According to ML-r2SCAN, V4C3Te (P6_3/mmc) has a plasma frequency of 3.1 eV.